| compound | symmetry | case | theory | remark | result |
|---|---|---|---|---|---|
| bilayer Os2PBr2 | - | - | ML-r2SCAN+rVV10 | this method failed a lab check | separation energy per unit area 0.311 J m⁻² |
| Sr4P2O (001) [I4/mmm]/PbSe (110) [Fm-3m] heterojunction | - | - | ML-r2SCAN+rVV10 with HSE06 band edges | - | Ev(Sr4P2O) - Ev(PbSe) -0.28 eV |
| film of Mo (110) on ilmenite-type ZnTiO3 (10−14) | - | - | ML-r2SCAN+rVV10 | this method failed a lab check | interface separation energy 2.09 J m⁻² |
| film of Ca (111) on K-ended cubic perovskite-type KMgF3 (001) | - | - | ML-r2SCAN+rVV10 | this method failed a lab check | interface separation energy 0.31 J m⁻² |
| Ni(001) on SnO2-ended BaSnO3(001) (cubic perovskite structure) | - | - | ML-r2SCAN+rVV10 with HSE06 band edges | - | barrier height ΦBn 0.00 eV |
| InAs0.8125Sb0.1875/In0.8125Al0.1875As on GaSb(001) | - | - | ML-HSE06 + spin-orbit coupling | this method failed a lab check | Ev(InAs0.8125Sb0.1875) - Ev(In0.8125Al0.1875As) 0.25 eV |
| K2La2ZrO6 | No. 63 | neutral oxygen vacancy, oxygen-rich environment | ML-r2SCAN meta-GGA | - | ΔEf 6.60 eV |
| monoclinic Ba2CuSi2O7 | - | - | ML-r2SCAN meta-GGA | - | static εr 8.6 |
| non-crystalline Te-doped SiO2 (20 cation % Te) | - | - | ML-r2SCAN+rVV10 | a learned potential made the glass | per-atom formation energy -2.59 eV atom⁻¹ |
| Ba2CaRuSb3 | Cmce | - | ML-GW (G0W0@r2SCAN) | - | predicted bandgap 0.35 eV |
| C23H28N2O5 | No. 5 | - | ML-r2SCAN meta-GGA | without LO-TO splitting | top zone-centre optical mode 3232 cm⁻¹ |
| CuPtO3 | No. 194 | - | ML-r2SCAN meta-GGA | - | formation energy -0.57 eV atom⁻¹ |